Every entry in this file is a machine-learned estimate of what the listed functional would return, not a calculated or measured result. Some random noise has been added.

Evaluating the binding energy (positive if they attract) (between neutral defects) for a pair made of vanadium in an interstitial position and a substitutional Cl atom in Ge with surrogate HSE06 hybrid DFT gives 2.05 eV.
The entry for one Ta atom in place of a host Mo atom directly beside Sn substituting for Mo in MoSe$_{2}$ monolayer records the surrogate HSE06 hybrid DFT pairing energy (isolated neutral defects minus neutral pair, positive if bound) as 0.87 eV.
For a N_i-Co_i pair in zinc-blende Si0.5Ge0.5 (alloy in an ordered configuration), the pair binding energy for neutral defects (positive means attraction) at the surrogate HSE06 hybrid DFT level of theory is about 1.7 eV.
Estimated work of separation (relaxed, with the impurity staying on whichever surface gives the lower energy) for Na(110) bonded to CrB-structured TaB(111) with S at a dose of 4.1e14 cm^-2 in between (remark: this method has passed no lab check, and failed one on pairs that react) (surrogate r2SCAN+rVV10): 1.05 J/m^2.
The surrogate HSE06 hybrid DFT data give the E<sub>bind</sub> (neutral defects, > 0 is attractive) for a Bi–Cr defect pair (Bi<sub>La</sub>–Cr<sub>La</sub>) in hexagonal La<sub>2</sub>O<sub>3</sub> as 0.3 eV.
Surrogate r2SCAN meta-GGA work of separation after relaxation for the Sc(0001)/CrB-structured VB(111) interface with H at 2.3 atoms per nm² (remark: not checked against measurements): 3.4 J/m^2.
The surrogate r2SCAN meta-GGA value of the film-substrate work of separation (including relaxation, with the impurity remaining on the surface where it is more stable) for the Re(0001)/wurtzite-structured AlN(11$\bar{2}$0) interface after the addition of 7.5e14 O atoms per square centimetre (remark: not checked against measurements) is about 1.09 J/m^2.
The work of separation (relaxed separated slabs minus the joined interface, per unit area, with the impurity on its preferred side) obtained with surrogate r2SCAN+rVV10 for Ni(111) deposited over H at 7.7 atoms per nm² on Si$_{3}$N$_{4}$(0001) (α-silicon nitride type) (remark: this method failed its lab check) is 1.7 J/m^2.
According to surrogate r2SCAN meta-GGA, the segregation energy (minimum dopant energy over interface sites minus its energy within the semiconductor) for an interface between TaN and SiGe(110) containing Zn at an interstitial site (remark: an idealized interface) equals -2.97 eV.
